Estimates, from a fitted model

# ML-estimated Debye temperature [K]; ML-estimated Vickers hardness [GPa]; ML-estimated incompressibility [GPa]
LaMn2B2 [No. 139] = 441, 8.4, 107
Na2Ti2Ru2O = 315, 4.72, 90
Pr0.98Sb0.81Te1.0285Se0.1815 = 223, 2.38, 62
DyNiGe3 = 299, 4.04, 99
TiCo0.85Fe0.15 [No. 221] = 413, 5.1, 159